compound & functional & remark & Schottky barrier to the conduction band [eV] \\
\hline
TaO₂(110) on Si₂N₂O(010) & ML-r2SCAN+rVV10 with HSE06 band edges & this method failed a lab check & 3.93 \\
ThP(100) on V₂O₅(001) & ML-r2SCAN+rVV10 with HSE06 band edges & this method failed a lab check & 0.24 \\
Pm-3m YB6(110) on Fdd2 Ba3P4(110) & ML-r2SCAN+rVV10 with HSE06 band edges & this method failed a lab check & 0.42 \\
Cmcm Nb2B3(010) on Fm-3m Rb2Se(110) & ML-r2SCAN+rVV10 with HSE06 band edges & this method failed a lab check & 0.16 \\
Pb(110) on BeS(110) & ML-r2SCAN+rVV10 with HSE06 band edges & this method failed a lab check & 1.37 \\
Cmcm Fe3Al2Si4(010) on F-43m SiGe(110) & ML-r2SCAN+rVV10 with HSE06 band edges & this method failed a lab check & 0.90 \\
Fm-3m HfN(100) on Fm-3m PbSe(110) & ML-r2SCAN+rVV10 with HSE06 band edges & this method failed a lab check & -0.55 \\
Sb(0001) on ZnSe(110) & ML-r2SCAN+rVV10 with HSE06 band edges & this method failed a lab check & 0.83 \\
Fm-3m Pb(100) on I4/mmm Sr4P2O(001), fit 3 & ML-r2SCAN+rVV10 with HSE06 band edges & this method failed a lab check & 0.60 \\
Nd(0001) on AgScSe₂(101̄0), fit 2 & ML-r2SCAN+rVV10 with HSE06 band edges & this method failed a lab check; 4f levels left out & 0.32 \\
TaAs₂(100) on CaGe₂O₅(101̄) & ML-r2SCAN+rVV10 with HSE06 band edges & this method failed a lab check & 1.37 \\
P63/mmc TaS2(0001) on Pnma Sb2Se3(100) & ML-r2SCAN+rVV10 with HSE06 band edges & this method failed a lab check & 1.18 \\